Learned estimates of DFT results for materials that may not exist (not simulated directly):

ML-HSE06 run on BaGe (010) surface (P2₁2₁2₁), from the bulk band edges finished: VBM depth below vacuum = 1.96 eV